These calculated values have been blurred a little, so none is exact

θ-Al2O3 (C2/m), first-neighbour pair formed by substitutional Si on the Al site and Hf substituting for Al
functional: approximate HSE06
binding energy with pair and constituents neutral: 1.61 eV